Surrogate-model predictions

Formula	Theory	Remark	Ideal work of separation [J/m²]
film of BaAg5 (11-21) on HoTl (100)	ML-predicted r2SCAN+rVV10	-	2.17
film of Ti2C (100) on CuFeO2 (01-12)	ML-predicted r2SCAN+rVV10	this method failed a lab check: work of separation	2.72
RuAl(110) on ZrO2(001) (baddeleyite structure)	ML-predicted r2SCAN+rVV10	this method failed a lab check: a work of adhesion's change between two substrates	1.81
film of Nb (110) on Ca2Si (100)	ML-predicted r2SCAN+rVV10	this method failed a lab check: work of separation	1.85
P63/m Nb3S4(11-20) on P-6m2 MoP(10-11)	ML-predicted r2SCAN+rVV10	-	2.14
film of AlNbO4 (20-1) on BaO2 (001)	ML-predicted r2SCAN+rVV10	-	0.61
film of Y3Ge5 (011) on Pd (100)	ML-predicted r2SCAN+rVV10	-	3.8
F-43m YPtSb(110) on Fm-3m Be2C(111)	ML-predicted r2SCAN+rVV10	-	0.97
film of Pt (111) on AuSn (10-11)	ML-predicted r2SCAN+rVV10	-	2.81
film of TbZn (100) on HfSe3 (001)	ML-predicted r2SCAN+rVV10	this method failed a lab check: work of separation	2.76
film of TaNi3 (010) on hexagonal MoTe2 (0001)	ML-predicted r2SCAN+rVV10	this method failed a lab check: work of separation	1.81
Fm-3m Pt(100) on P4/mmm CuAu(110)	ML-predicted r2SCAN+rVV10	-	3.68
film of SnSe (100) (Pnma) on AgInTe2 (110)	ML-predicted r2SCAN+rVV10	-	0.27
film of Zr2InN (0001) on ScPt3 (111)	ML-predicted r2SCAN+rVV10	-	4.69
film of InF3 (10-11) on Ba2ZrS4 (001)	ML-predicted r2SCAN+rVV10	-	1.33
film of Os (0001) on Gd2BiO2 (001)	ML-predicted r2SCAN+rVV10	-	3.45
film of Re (10-11) on Th2N2Te (103)	ML-predicted r2SCAN+rVV10	this method failed a lab check: work of separation	2.35
film of Fe (111) on Na (110)	ML-predicted r2SCAN+rVV10	-	1.22
film of SmRh (110) on Cu3Al (100)	ML-predicted r2SCAN+rVV10	-	2.85
Fd-3m Fe3O4(100) on Pm-3m Ti3InN(100)	ML-predicted r2SCAN+rVV10	-	4.12
film of PtGe2 (010) on monoclinic Al2O3 (100)	ML-predicted r2SCAN+rVV10	this method failed a lab check: work of separation	0.36
film of ScNiSb (110) on Ba2TiO4 (10-1)	ML-predicted r2SCAN+rVV10	-	1.52
film of Pr (0001) on Ca3SiO (100)	ML-predicted r2SCAN+rVV10	this method failed a lab check: work of separation	1.08
P63mc ZnO(11-20) on I4/mmm K2HgO2(001)	ML-predicted r2SCAN+rVV10	-	0.89